Properties predicted by machine learning for materials that may not exist (not calculations):

At the ML-DFT (r2SCAN) level, the NbZn3/6H-SiC(0001) metal-semiconductor junction shows an interface energy of 1.7 J/m².
According to ML-DFT (r2SCAN), the CoSn2/ZnO(000-1) metal-semiconductor junction has an interface energy of 0.7 J/m².
According to ML-DFT (r2SCAN), the Hf5Si3/InGaAs2(110) metal-semiconductor junction has an interface energy of 0.5 J/m².
According to ML-DFT (r2SCAN), La2Ni3 on diamond(110) has an interface energy of 3.4 J/m².
At the ML-DFT (r2SCAN) level, the YIn/GaSb(001) metal-semiconductor junction shows an interface energy of -0.6 J/m².
At the ML-DFT (r2SCAN) level, Hf5Si3 on Si(110), with segregated Sn shows an interface energy of 1.0 J/m².
At the ML-DFT (r2SCAN) level, the W/AlAs(001) metal-semiconductor junction shows an interface energy of 2.2 J/m².
According to ML-DFT (r2SCAN), the ScNi2Ga/H-terminated diamond(001) metal-semiconductor junction has an interface energy of 1.4 J/m².